At the ML-RPBE level, Ir1 La4(001) surface (#141) shows an E_ad of H using RPBE of -0.68 eV.
According to ML-r²SCAN, the (011) surface of MoTc2Si (Ama2) has a r2SCAN-calculated adsorption energy E_ads for OH of -1.20 eV.
According to ML-r²SCAN, the (112) surface of In3ON2 (Immm) has a ΔE_O* (r2SCAN) of 1.26 eV.
At the ML-r²SCAN level, Co3 Cr9 Re1 Sn3(010) surface (#2) shows a r2SCAN-calculated adsorption energy E_ads for H2O of -0.65 eV.
According to ML-RPBE, Pt2 Si1 Sn1 Ti2(11-2) surface (#6) has an E_ad of N using RPBE of -1.18 eV.
At the ML model of the study of adsorption in HSE06 (starting from r²SCAN's structures) level, Co3 Ga4(112) surface (#119) shows an adsorption energy E_ads of H at the HSE06 level of -0.63 eV.
At the ML-BEEF-vdW, on RPBE's structures level, As1 Cu1 Ge1 O4(010) surface (#63) shows a BEEF-vdW oxygen adsorption energy E_ads of 1.94 eV.
According to an ML model of the study of adsorption in HSE06+D4 (starting from r²SCAN's structures), La2 Ni1 O6 Pt1(001) surface (#8) has an energy of adsorption of OH from the D4-corrected HSE06 hybrid functional of 0.56 eV.
At the ML model of the study of adsorption in HSE06 (starting from r²SCAN+rVV10's structures) level, Mn2 P2 Sr1(100) surface (#139) shows an adsorption energy E_ads of O at the HSE06 level of -0.49 eV.
At the ML-r²SCAN level, Ge1 Hf3 N1(110) surface (#63) shows a ΔE_Cl* (r2SCAN) of -3.14 eV.
At the ML model of the study of adsorption in HSE06 (starting from r²SCAN's structures) level, the (10-10) surface of Y9In3N2 (P-3m1) shows an adsorption energy E_ads of S at the HSE06 level of -3.80 eV.
According to an ML model of the study of adsorption in HSE06+D4 (starting from r²SCAN's structures), La3 Sn4(010) surface (#63) has an energy of adsorption of CO from the D4-corrected HSE06 hybrid functional of -1.12 eV.
According to ML-RPBE, Ag2 As2 K1(001) surface (#139) has an E_ad of C using RPBE of 4.30 eV.
According to an ML model of the study of adsorption in HSE06+D4 (starting from r²SCAN's structures), Co2 Ge2 In1(0001) surface (#164) has an adsorption energy ΔE_H calculated with HSE06+D4 of -0.24 eV.
At the ML-r²SCAN level, Cu3 Ge2 Li1 Mn1 S7(010) surface (#9) shows a ΔE_H* (r2SCAN) of -0.32 eV.
According to ML-RPBE, Cu1 Ga2 La1 Pd1(110) surface (#129) has an E_ad of O using RPBE of -1.39 eV.
According to ML-r²SCAN, Cr2 In1 K2 Pu1 Se8(10-1) surface (#12) has a ΔE_H* (r2SCAN) of -0.01 eV.
According to an ML model of the study of adsorption in HSE06+D4 (starting from r²SCAN's structures), As1 Pt2 Sc4(0001) surface (#164) has an energy of adsorption of CO from the D4-corrected HSE06 hybrid functional of -1.66 eV.
According to an ML model of the study of adsorption in HSE06+D4 (starting from r²SCAN's structures), Al4 O9 P2(0001) surface (#165) has an adsorption energy ΔE_H calculated with HSE06+D4 of 0.50 eV.
According to ML-RPBE, the (001) surface of BaGa2O4 (P21) has an E_ad of H using RPBE of 0.04 eV.
At the ML-r²SCAN level, Ge1 Mg1 Pd8 Zn1(51-1) surface (#12) shows a ΔE_O* (r2SCAN) of 0.74 eV.
According to ML-RPBE, Ir1 Y1(100) surface (#221) has an OH adsorption energy (RPBE) of -1.49 eV.
According to an ML model of the study of adsorption in HSE06 (starting from r²SCAN's structures), N2 O1 Pr1(0001) surface (#166) has an adsorption energy E_ads of N at the HSE06 level of 2.03 eV.
According to ML-r²SCAN, the (210) surface of Li10Cd3CuSi (F-43m) has a r2SCAN-calculated adsorption energy E_ads for NH3 of -0.81 eV.